{"formula": "La5Sb3", "sg": "P4/mmm", "xc": "ML-r2SCAN meta-GGA", "electrical resistivity at 300 K [μΩ·cm]": 57}
{"formula": "FePd2Ru5", "sg": "P4/mmm", "xc": "ML-r2SCAN meta-GGA", "formation energy per atom [eV per atom]": 0.13}
{"formula": "LiScNiGe", "sg": "F-43m", "case": "(111) surface", "xc": "ML-r2SCAN meta-GGA", "IP [eV]": 2.93}
{"formula": "Cs6MgMn2Pd6Cl18", "sg": "C2/m", "xc": "ML-r²SCAN+U+rVV10", "formation energy per atom [eV per atom]": -1.51}
{"formula": "film of Rh(111) on W5Si3-type W5Si3(101)", "xc": "ML-r²SCAN+rVV10", "remark": "this method failed a lab check", "ideal work of separation [J/m2]": 5.04}
{"formula": "melt-quenched amorphous Hf0.88Ta0.12O2.06", "xc": "ML-r²SCAN+rVV10", "remark": "a learned potential made the glass", "Young's modulus (Y) [GPa]": 146}
{"formula": "La5YO6Te3", "sg": "Imm2", "xc": "ML-r²SCAN+rVV10", "average electron effective mass [mₑ]": 1.10}
{"formula": "PbZr31O64", "sg": "P-42m", "xc": "ML-r2SCAN meta-GGA", "valence-band hole effective mass [mₑ]": 3.8}